Surrogate-model predictions

According to surrogate HSE06, the W-on-Ga substitution in the first coordination shell of Zr occupying one Ga site in β-Ga2O3 (C2/m) has a neutral-state association energy of 0.08 eV.
According to ML-HSE06, one Si atom in place of a host B atom immediately neighbouring Cl occupying one N site in bulk hexagonal BN (remark: shallow levels aren't counted) has a ε(+3/+1) referenced to the valence band edge of 1.14 eV.